Estimates for ideal, clean interfaces

ML-predicted r2SCAN+rVV10 predicts that P-62m TaN(10-11) on a Pm-3m YMg(110) substrate has a work of separation per unit area of 3.1 J m-2. ML-predicted r2SCAN+rVV10 gives Fm-3m Ag(111) on a P6/mmm TiB2(10-11) substrate a work of separation per unit area of 2.2 J m-2. ML-predicted r2SCAN+rVV10 predicts that Pbam Y4C5(110) on an I4/mmm In(110) substrate has a work of separation per unit area of 1.4 J m-2. ML-predicted r2SCAN+rVV10 predicts that P6_3/mmc Ti2GaN(0001) on a P-3m1 Ta2C(10-10) substrate has a work of separation per unit area of 7.6 J m-2. ML-predicted r2SCAN+rVV10 gives P4/mbm Mo3B2(100) on a Pnma CaH2(011) substrate (remark: this method failed a lab check: work of separation) a work of separation per unit area of 2.6 J m-2. ML-predicted r2SCAN+rVV10 gives Pt(001) on Al2O3(11−20) (corundum structure) (remark: this method failed a lab check: a work of adhesion's change between two substrates) an interface separation energy of 1.4 J m-2. ML-predicted r2SCAN+rVV10 predicts that I4/mmm In(101) on a Pm-3m SmRh(111) substrate has a work of separation per unit area of 2.5 J m-2. ML-predicted r2SCAN+rVV10 predicts that Im-3m Fe(100) on a R-3m AgInO2(01-12) substrate (remark: this method failed a lab check: work of separation) has a work of separation per unit area of 1.9 J m-2. ML-predicted r2SCAN+rVV10 gives P6_3/mmc Tm(0001) on a R-3m KNdTe2(0001) substrate (remark: this method failed a lab check: work of separation) a work of separation per unit area of 0.4 J m-2. ML-predicted r2SCAN+rVV10 gives Pnma SnS(100) on F-43m ZnSe(110) a work of separation per unit area of 0.3 J m-2. ML-predicted r2SCAN+rVV10 predicts that WC-ended ζ-Fe2N-type W2C(110) covered by Y(0001) (remark: this method has passed no lab check, and failed one on pairs that react) has an interface separation energy of 4.1 J m-2. ML-predicted r2SCAN+rVV10 gives I-42d CuBS2(110) on an I-4 BAsO4(100) substrate a work of separation per unit area of 0.3 J m-2. ML-predicted r2SCAN+rVV10 predicts that I4/m Nb4N5(100) on a P4/mmm CuAu(001) substrate has a work of separation per unit area of 2.4 J m-2. ML-predicted r2SCAN+rVV10 predicts that P63/mmc Ru(10-10) on Pnma SrZrO3(101) (remark: this method failed a lab check: work of separation) has a work of separation per unit area of 2.1 J m-2. ML-predicted r2SCAN+rVV10 predicts that R-3m PdCoO2(01-12) on an I-42d CuAlSe2(101) substrate (remark: this method failed a lab check: work of separation) has a work of separation per unit area of 1.4 J m-2. ML-predicted r2SCAN+rVV10 gives Im-3m W(110) on a Pnma SrZnO2(100) substrate (remark: this method failed a lab check: work of separation) a work of separation per unit area of 1.8 J m-2.